| formula | symmetry | case | functional | remark | ionization energy [eV] |
|---|---|---|---|---|---|
| MnN2Br2 | C2/m | (001) surface, from the bulk band edges | ML-r²SCAN | - | 6.61 |
| (100)-oriented Cs3CdSb4As surface | C2/m, monoclinic | from the bulk band edges | ML-r2SCAN+rVV10 | - | 2.90 |
| Ba2CeMnO5 | Pnma | (010) surface, from the bulk band edges | ML-r²SCAN | - | 2.45 |
| (01-12)-oriented β-Ca3N2 surface | - | from the bulk band edges | ML-r²SCAN | - | 3.18 |
| (302)-oriented K2MoO4 surface | Pnma, orthorhombic | from the bulk band edges | ML-r²SCAN | - | 7.06 |
| (10-10)-oriented SrCN2 surface | P63/mmc, hexagonal | from the bulk band edges | ML-HSE | - | 5.26 |
| Rb2PtTe2 | Immm | (010) surface, from the bulk band edges | ML-r2SCAN+rVV10 | - | 4.63 |
| DyLu2O4I | P4/mmm | (001) surface, from the bulk band edges | ML-r²SCAN | 4f levels left out | 6.77 |
| ZnGeAsP | I212121 | (011) surface, from the bulk band edges | ML-r²SCAN | - | 4.67 |
| (110)-oriented Sc2Ti2O7 surface | Fd-3m, cubic | from the bulk band edges | ML-HSE | - | 7.23 |
| (0001)-oriented MgSnO3 surface | R-3, rhombohedral | from the bulk band edges | ML-HSE | - | 6.99 |
| BaB2S4 | R-3 | (01-12) surface, from the bulk band edges | ML-r²SCAN | - | 6.51 |
| Ca2PO3N | Pnma | (010) surface, from the bulk band edges | ML-HSE | - | 6.07 |
| HfZrO4 | C2/m | (31-2) surface, from the bulk band edges | ML-r²SCAN | - | 7.24 |
| (11-22)-oriented Mg3SiO6 surface | P-3m1, trigonal | from the bulk band edges | ML-HSE | - | 6.94 |
| (032)-oriented Cs5K2Rb5Ti4O14 surface | P-1, triclinic | from the bulk band edges | ML-HSE | - | 4.05 |
| (001)-oriented Co2FeO4 surface | Imma, orthorhombic | from the bulk band edges | ML-r2SCAN+U | - | 5.80 |
| (011)-oriented FeTeO4 surface | Pnma, orthorhombic | from the bulk band edges | ML-HSE | - | 6.42 |
| (001)-oriented K4CoP2S8 surface | P-1, triclinic | from the bulk band edges | ML-r2SCAN+rVV10 | - | 4.56 |
| BaGe(PO4)2 | C2/m | (110) surface, from the bulk band edges | ML-r²SCAN | - | 8.24 |
| Ba12BiV7O32 | Cm | (310) surface, from the bulk band edges | ML-r²SCAN | - | 6.16 |
| (001)-oriented GeLuCuSe3 surface | Cmcm, orthorhombic | from the bulk band edges | ML-r²SCAN | - | 5.04 |
| Sr2Al2SiO7 | P-421m | (110) surface, from the bulk band edges | ML-HSE | - | 6.98 |
| BaHfWO6 | Pc | (100) surface, from the bulk band edges | ML-HSE | - | 7.58 |
| (010)-oriented Al2GeO5 surface | Cmcm, orthorhombic | from the bulk band edges | ML-r²SCAN | - | 8.72 |
| (10-11)-oriented Sr3Mg2Cu2Sb4 surface | P-3m1, trigonal | from the bulk band edges | ML-HSE | - | 3.30 |
| La3Ga2AlO9 | P-3m1 | (01-11) surface, from the bulk band edges | ML-r²SCAN | - | 5.92 |
| (112)-oriented RbHgScTe3 surface | Cmcm, orthorhombic | from the bulk band edges | ML-r2SCAN+rVV10 | - | 4.62 |
| (20-1)-oriented NiSi3P4 surface | Cm, monoclinic | from the bulk band edges | ML-r²SCAN | - | 5.02 |
| (100)-oriented Na2LiCu2F7 surface | P-421m, tetragonal | from the bulk band edges | ML-r²SCAN | - | 6.65 |
| Ti2Mn4Ni5PdO18 | P-1 | (001) surface, from the bulk band edges | ML-HSE | - | 6.33 |
| LaWO4F | C2/m | (11-1) surface, from the bulk band edges | ML-HSE | - | 9.19 |